FeCo(110)/InN(101̄0) interface
functional: ML-r2SCAN+rVV10 with HSE06 band edges
remark: this method failed a lab check
n-type barrier height: -0.66 eV

Be2MnSnO4 (Pc)
functional: ML-DFT-r2SCAN
enthalpy of formation: -2.23 eV/atom

POI (1 0 0) surface (#19)
functional: ML-r2SCAN+rVV10
ionization potential: 6.04 eV

amorphous Si79Al17Ta4 oxynitride with 22% N
functional: an ML model of a learned potential
density: 2.76 g/cm3

ScRbGe₃N₈ (#162), at 300 kelvin
functional: ML-DFT-r2SCAN
κL (isotopically pure): 11.0 W/mK

Si₀.₆₁Sr₀.₂₈B₀.₁₁O₀.₅₃N₀.₇₆ glass
functional: ML-r2SCAN+rVV10
remark: a learned potential made the glass
energy of formation from the elements: -1.92 eV/atom

Li2BeSi3 (I-42d)
functional: ML-DFT-r2SCAN
modulus of rigidity: 57 GPa

Ni₂PaDyB₈ (#139)
functional: ML-DFT-HSE06
remark: 4f levels left out
estimated energy gap: 0.00 eV

CdS(0001̄)–VZn₃ interface
functional: ML-r2SCAN with HSE06 band edges
remark: this method failed a lab check
n-type barrier height: 0.43 eV

Ti₂ScLiO₆ (#2), at 300 kelvin
functional: ML-DFT-r2SCAN
κL (isotopically pure): 5.0 W/mK

Nb₂Se (#164)
functional: ML-DFT (LDA)
B0: 145 GPa

amorphous Sb23As11Se19Te47
functional: ML-r2SCAN+rVV10
remark: a learned potential made the glass
energy of formation from the elements: 0.00 eV/atom

RaLa3VO8 (Cmcm)
functional: ML-DFT-r2SCAN
electron effective mass: 7.8 m_e

Hg₆Ag₄In₃Al₅Se₂₀ (0 0 1) surface (#119)
functional: ML-r2SCAN+rVV10
ionization potential: 5.56 eV

Ga₂Ag₂SeS₃ (#5), Mg atom occupying a Ga lattice site
functional: ML-DD-RSH-CAM
remark: further charges may be stable
acceptor ionization energy (-1/0): 0.18 eV

SnHgAgCa₂Sb (0001) surface (#156)
functional: ML-r2SCAN+rVV10
surface energy σ: 0.86 J m⁻²